Values estimated by a neural network.

formula	symmetry	theory	imaginary part of the dielectric function at 633 nm
CaRh2B2	Fddd	ML-r²SCAN	17.6
Hf4ThC5	I4/m, #87	ML-r²SCAN	13.6
BaPt4Ge3	P4/mmm, #123	ML-r²SCAN	15.8
Y3Au4In7	C2/m, #12	ML-r²SCAN	23.4
MgPtCd	P6_3/mmc, #194	ML-r²SCAN	10.7
Hf3Ti3W2C8	P3m1, #156	ML-r²SCAN	15.6
Mg2Pt2In	C2/c	ML-r²SCAN	15.5
Hf2GeC3	Pnma, #62	ML-r²SCAN	14.0
Pt7Si	Fm-3m, #225	ML-r²SCAN	25.2
ZrAu3Pt2	Pm, #6	ML-r²SCAN	24.0
La4CuTe7	P-3m1, #164	ML-r²SCAN+rVV10	3.1
Ti3TcC4	R-3m, #166	ML-r²SCAN	16.7
Zr2FeZn3	R-3m, #166	ML-r²SCAN	18.5
Sc3In2	P-3m1, #164	ML-r²SCAN	16.6
Fe2CrMn	Fm-3m, #225	ML-r²SCAN	28.2
Mg5Cu4Bi	P4/mmm, #123	ML-r²SCAN	15.9
Sr7In15CuPd6	P6_3mc, #186	ML-r²SCAN	20.7
YScPtW	Amm2, #38	ML-r²SCAN	21.6
Ba2SrCa9	P4/mmm	ML-r²SCAN	5.3
MgScCd2PdRh	Cmcm, #63	ML-r²SCAN	14.8
Sr3Al4	R-3	ML-r²SCAN	17.5
Zr5Rh2W4	Pbam, #55	ML-r²SCAN	26.3
Ba2La2Bi2P	I4/mmm, #139	ML-r²SCAN+rVV10	9.4
BaAu11Al	C2/m, #12	ML-r²SCAN	13.7
TiLa2Rh	F-43m	ML-r²SCAN	21.6
Sr2CaMg5	I4/mmm, #139	ML-r²SCAN	11.4
LaGa2Te6	C2/m, #12	ML-r²SCAN+rVV10	6.2
TiHfRh2	Fm-3m, #225	ML-r²SCAN	9.1
CuBiTe	Pnma	ML-r²SCAN	18.1
W5Ge3Se	P6_3/mcm, #193	ML-r²SCAN	20.0
ZrMnCo2Ir2Al2	P-4m2	ML-r²SCAN	18.6
Y2NiCuZn6	Fm-3m, #225	ML-r²SCAN	14.2